Machine-learning estimates, not calculations

| Compound | Symmetry | Case | Functional | Remark | Result |
|---|---|---|---|---|---|
| beta-Si3N4 | P63/m | nearest-neighbor pair of Si substituting for N and a P_N substitution | ML-HSE06 | - | binding energy for P_N(0) + Si_N(-1) → P_N–Si_N(-1) 0.36 eV |
| α-quartz SiO2 | - | 1NN complex of the Ga-on-Si substitution with a single Ag atom replacing Si | ML-estimated HSE06 | shallow levels aren't counted | transition level above valence band (0/-1) 1.75 eV |
| zinc-blende BAs | - | Cu_B-Mg_B complex | ML-estimated HSE06 | - | association energy for Cu_B(0) + Mg_B(-1) → Cu_B–Mg_B(-1) 0.24 eV |
| SiC | - | Au on the Si site paired with a Si vacancy, q = -1, 4H | ML-predicted r2SCAN | - | kinetic barrier to long-range diffusion 4.38 eV |
| BeO | - | N(i) with charge +1, wurtzite | surrogate HSE06 | - | diffusion barrier 2.4 eV |
| Si-I | - | Na_i defect and Fe at an interstitial site on neighbouring sites | ML-estimated HSE06 | - | pair binding energy (Fe_i(0) + Na_i(+1) → Fe_i–Na_i(+1)) 0.15 eV |
| fluorite CeO2 | - | vacancy on the Ce site beside substitutional Ag on the Ce sublattice | surrogate HSE06 | - | binding energy (positive if they attract) (Ag_Ce(-2) + v_Ce(-2) → Ag_Ce–v_Ce(-4)) 0.59 eV |
| hafnon, HfSiO4 | - | C_O-V_O pair | ML-HSE06 | - | complex binding energy for total charge +6 -1.25 eV |
| CuAu-I ordered InGaAs2 | P-4m2 | Al in place of one Ga atom next to a Mn_i interstitial, an ordered alloy | surrogate HSE06 | - | binding energy, neutral complex from neutral partners 0.11 eV |
| zinc-blende SiGe | - | 1NN complex of the S-on-Si substitution with one F atom in an interstitial position, an ordered alloy | ML-predicted HSE06 | - | equilibrium binding energy at the valence band's top 0.23 eV |
| rhombohedral perovskite LaAlO3 | - | Sn_La-Sr_La complex | ML-HSE06 | - | energy gain upon Sn_La(-1) + Sr_La(-1) → Sn_La–Sr_La(-2) -0.07 eV |
| zinc blende AlAs | F4̄3m | interstitial vanadium diffusion, charge state -1 | estimated HSE06 hybrid DFT | - | migration barrier 1.42 eV |
| monoclinic HfO2 | - | Fe substituting for Hf immediately neighbouring a single La atom replacing Hf | surrogate HSE06 | shallow levels aren't counted | ε(0/-1) above the valence band maximum 0.95 eV |
| α-CaF2 | - | N_F substitutional defect as a nearest neighbour of the Ti_Ca substitutional defect | surrogate HSE06 | - | binding energy with pair and constituents neutral 5.96 eV |
| h-BN | P63/mmc | F on N's site next to interstitial vanadium (V, which isn't a vacancy) | surrogate HSE06 | shallow levels aren't counted | transition level ε(+/0) measured from the VBM 3.19 eV |
| Hf0.5Zr0.5O2 in hafnia's polar orthorhombic form, with Hf and Zr in alternate (001) planes | - | Ta_int(+3) | estimated r2SCAN | - | migration barrier 2.28 eV |